Formula, Symmetry, System, Theory, Remark, Result
HfFeCo2, No. 123, (201)-oriented surface, an ML model of the study of adsorption in HSE06 (starting from r2SCAN's structures), -, ΔE_H* (HSE06) -0.9 eV
melt-quenched amorphous Se47Sb41S12, -, -, ML-r2SCAN with HSE06's shift, a learned potential made the glass; this method failed a lab check, estimated Tauc band gap 1.4 eV